ML estimates for known or invented materials.

When amorphous Lu47N25P17B11 oxide is calculated with ML-r2SCAN+rVV10 (remark: a learned potential made the glass), the density is 6.16 g/cm³.

When amorphous Pt78Ga17In5 oxide is calculated with ML-r2SCAN+rVV10 (remark: a learned potential made the glass), the density is 7.48 g/cm³.

We ran ML-r²SCAN on amorphous iron-calcium-phosphorus alloy (37 at.% Fe, 36 at.% Ca and 27 at.% P) (remark: a learned potential made the glass) and found that its density is 3.60 g/cm³.

We ran ML-r2SCAN+rVV10 on a-Bi17.8Nb15.8O66.3 (remark: a learned potential made the glass) and found that its density is 6.69 g/cm³.

When amorphous nickel-silicon-phosphorus alloy (73 at.% Ni, 17 at.% Si and 10 at.% P) is calculated with ML-r²SCAN (remark: a learned potential made the glass), the density is 7.76 g/cm³.

We ran ML-r²SCAN on amorphous tantalum-silicon (43 at.% Ta and 57 at.% Si) (remark: a learned potential made the glass) and found that its density is 10.16 g/cm³.

We ran ML-r2SCAN+rVV10 on amorphous tantalum-germanium-arsenic (30 at.% Ta, 41 at.% Ge and 29 at.% As) (remark: a learned potential made the glass) and found that its density is 8.85 g/cm³.

We ran ML-r2SCAN+rVV10 on a-Si21.7Na10.1Ge4.7Al2.3O61.2 (remark: a learned potential made the glass) and found that its density is 2.58 g/cm³.

We ran ML-r2SCAN+rVV10 on a-Zn16.4Hf11.6In7.6Si4.4O59.9 (remark: a learned potential made the glass) and found that its density is 6.78 g/cm³.

When amorphous Bi61K28Al11 oxide is calculated with ML-r2SCAN+rVV10 (remark: a learned potential made the glass), the density is 6.48 g/cm³.

When amorphous Ge40Sb15Se37Te8 is calculated with ML-r2SCAN+rVV10 (remark: a learned potential made the glass), the density is 5.12 g/cm³.

When amorphous iron-tungsten-boron alloy (75 at.% Fe, 4 at.% W and 21 at.% B) is calculated with ML-r²SCAN (remark: a learned potential made the glass), the density is 8.05 g/cm³.

When a-Si18.4B16.2Mg2.2O63.2 is calculated with ML-r2SCAN+rVV10 (remark: a learned potential made the glass), the density is 2.08 g/cm³.

When amorphous arsenic-antimony-tellurium (10 at.% As, 47 at.% Sb and 43 at.% Te) is calculated with ML-r2SCAN+rVV10 (remark: a learned potential made the glass), the density is 5.90 g/cm³.

We ran ML-r²SCAN on amorphous cobalt-iron-phosphorus alloy (47 at.% Co, 37 at.% Fe and 16 at.% P) (remark: a learned potential made the glass) and found that its density is 7.80 g/cm³.

We ran ML-r2SCAN+rVV10 on a-Ge2AsSe (remark: a learned potential made the glass) and found that its density is 4.93 g/cm³.